Machine-learning estimates, not calculations

crystal; functional; remark; separation work [J m-2]
monoclinic ZrTe₃(001)/tetragonal NbP(001) junction; ML-estimated r2SCAN+rVV10; -; 2.23
B2 HoMg(110)/orthorhombic YF₃(111) junction; ML-estimated r2SCAN+rVV10; this method failed a lab check: work of separation; 1.18